Machine-learning estimates, not calculations

* TiTc(111) [Pm-3m] with a ZrPtGe(001) [Pnma] overlayer: surrogate r²SCAN+rVV10 work of separation 4.3 J/m2
* Hf(0001) [P63/mmc] with a Sm(0001) [P63/mmc] overlayer: surrogate r²SCAN+rVV10 work of separation 2.86 J/m2
* P42/mnm RuO2(110) on R-3m CaGa2As2(11-20): surrogate r²SCAN+rVV10 (remark: this method failed a lab check: work of separation) work of separation 2.22 J/m2
* P63/mmc V2AlC(10-10) on R3c Ag3AsSe3(11-20): surrogate r²SCAN+rVV10 (remark: this method failed a lab check: work of separation) work of separation 1.33 J/m2
* Pnma Ca2Sn(100) on I41/amd ThSiO4(110): surrogate r²SCAN+rVV10 work of separation 1 J/m2
* Ga2S3(010) [Cc] with a Pb(100) [Fm-3m] overlayer: surrogate r²SCAN+rVV10 (remark: this method failed a lab check: work of separation) work of separation 0.56 J/m2
* YZn(100) [Pm-3m] with a W(110) [Im-3m] overlayer: surrogate r²SCAN+rVV10 work of separation 3.83 J/m2
* GaAs(100) [F-43m] with a NiB(110) [Cmcm] overlayer: surrogate r²SCAN+rVV10 (remark: this method failed a lab check: work of separation) work of separation 1.99 J/m2
* TaC(100) [Fm-3m] with a Nb3Al2C(100) [P4132] overlayer: surrogate r²SCAN+rVV10 work of separation 3.18 J/m2
* VH2(111) [Fm-3m] with a MgCu2(100) [Fd-3m] overlayer: surrogate r²SCAN+rVV10 work of separation 2.08 J/m2
* Cu2ZnGeSe4(101) [I-42m] with a Zn(0001) [P63/mmc] overlayer: surrogate r²SCAN+rVV10 (remark: this method failed a lab check: work of separation) work of separation 0.99 J/m2
* GeTe(110) [Fm-3m] with a CuGaSe2(101) [I-42d] overlayer: surrogate r²SCAN+rVV10 work of separation 0.56 J/m2
* ZrSi(010) [Cmcm] with a LuIr2(111) [Fd-3m] overlayer: surrogate r²SCAN+rVV10 work of separation 4.18 J/m2
* Ca2V2O7(100) [P-1] with a Mo3Si(100) [Pm-3n] overlayer: surrogate r²SCAN+rVV10 (remark: this method failed a lab check: work of separation) work of separation 1.68 J/m2
* Pt(001)/Sc-terminated ScB2(0001) stack: surrogate r²SCAN+rVV10 (remark: this method has passed no lab check, and failed one on pairs that react) work of separation 6.11 J/m2
* AuZn(100) [Pm-3m] with a Gd2BiO2(001) [I4/mmm] overlayer: surrogate r²SCAN+rVV10 work of separation 2.4 J/m2
* BaSnO3(100) [Pm-3m] with a Nb3Te(100) [Pm-3n] overlayer: surrogate r²SCAN+rVV10 (remark: this method failed a lab check: work of separation) work of separation 3.04 J/m2
* R-3c LaCuO3(01-12) on Fm-3m ZrB12(100): surrogate r²SCAN+rVV10 work of separation 5.19 J/m2
* YSi2(001) [I41/amd] with a V3B2(110) [P4/mbm] overlayer: surrogate r²SCAN+rVV10 work of separation 3.83 J/m2
* PbTiO3(100) [P4mm] with a BaH2(100) [Pnma] overlayer: surrogate r²SCAN+rVV10 work of separation 1.86 J/m2
* P63/mmc Ti(0001) on Im-3m Ir3Ge7(110): surrogate r²SCAN+rVV10 work of separation 3.95 J/m2
* InNbO4(110) [P2/c] with a HoTl(110) [Pm-3m] overlayer: surrogate r²SCAN+rVV10 (remark: this method failed a lab check: work of separation) work of separation 2.69 J/m2
* TiRe(111) [Pm-3m] with an Al(100) [Fm-3m] overlayer: surrogate r²SCAN+rVV10 work of separation 4.87 J/m2
* Ce(001)/Si-terminated Ti3SiC2(0001) stack: surrogate r²SCAN+rVV10 (remark: this method has passed no lab check, and failed one on pairs that react) work of separation 3.42 J/m2